Properties predicted by machine learning for possibly hypothetical materials (not simulated directly):

* F8 In2 Re1 Sr1 (space group Pmmm): ML-r2SCAN shifted to the HSE06 gap birefringence at 589 nm 0.133
* F6 Hg1 Pb1 Rb1 (space group C2): ML-r2SCAN shifted to the HSE06 gap birefringence at 589 nm 0.114
* C15H13ClN4Te (space group P-1): ML-r2SCAN+rVV10 shifted to the HSE06 gap birefringence at 589 nm 0.75
* As3 Co1 O9 (space group Pna2_1): ML-r2SCAN+U shifted to the HSE06 gap birefringence at 589 nm 0.082
* Cs2 H2 Ir1 O4 (space group P312): ML-r2SCAN shifted to the HSE06 gap birefringence at 589 nm 0.36
* Co2 O9 Sr3 W1 (space group Pc): ML-r2SCAN+U shifted to the HSE06 gap birefringence at 589 nm 0.103
* Li4NiF6 (space group R-3c): ML-r2SCAN+U shifted to the HSE06 gap birefringence at 589 nm 0.0069
* In1 P2 Rb3 (space group P-1): ML-r2SCAN+rVV10 shifted to the HSE06 gap birefringence at 589 nm 0.49
* TlLaGeS4 (space group P21): ML-r2SCAN+rVV10 shifted to the HSE06 gap birefringence at 589 nm 0.086
* Br3 H12 N5 O1 Rh1 (space group I4mm): ML-r2SCAN+rVV10 shifted to the HSE06 gap birefringence at 589 nm 0.144
* C6H14Cl4P2Pd (space group P-1): ML-r2SCAN+rVV10 shifted to the HSE06 gap birefringence at 589 nm 0.139
* C17H14CoN2O4 (space group P-1): ML-r2SCAN+rVV10 shifted to the HSE06 gap birefringence at 589 nm 0.46
* Cs2 Ga1 K1 P2 (space group Ibam): ML-r2SCAN+rVV10 shifted to the HSE06 gap birefringence at 589 nm 0.28
* AgBiGe2Te6 (space group C2/c): ML-r2SCAN shifted to the HSE06 gap birefringence at 589 nm 0.61
* Be4 F15 Na4 Y1 (space group Ama2): ML-r2SCAN shifted to the HSE06 gap birefringence at 589 nm 0.0036
* K2SnTe2 (space group C2/c): ML-r2SCAN shifted to the HSE06 gap+SOC birefringence at 589 nm 0.75